Formula	Space group	Method	Result
GaLaO6W	P312	ML-HSE	high-frequency dielectric constant 4.14
CaCu2O8V2	R-3m	ML-HSE	high-frequency dielectric constant 4.18
BaPbFeNbO6	Aem2	ML-r2SCAN+U and HSE06	high-frequency dielectric constant 5.53
KCaCl3	Cmcm	ML-r²SCAN	ε∞ (r2SCAN) 2.56
Tl2Cd3Te4	C2/c	ML-r2SCAN and r2SCAN+rVV10	high-frequency dielectric constant 9.9
CdO3V	Pnma	ML-HSE06, on the structure from r2SCAN	high-frequency dielectric constant 4.81
TbOCl	P4/nmm	ML-r2SCAN+U and HSE06	high-frequency dielectric constant 3.84
Gd2HfMgO6	R3	ML-r²SCAN	high-frequency dielectric constant 4.07
ordered Ba0.25Sr0.75MoO4	P2_1/m	ML-HSE	high-frequency dielectric constant 3.20
LaGdIrO6	P312	ML-r2SCAN+U and HSE06	high-frequency dielectric constant 5.19
Ac2AsHf2PS4	Cm	ML-r2SCAN and r2SCAN+rVV10	high-frequency dielectric constant 10.6
alpha-HfMo2O8	-	ML-HSE	high-frequency dielectric constant 3.51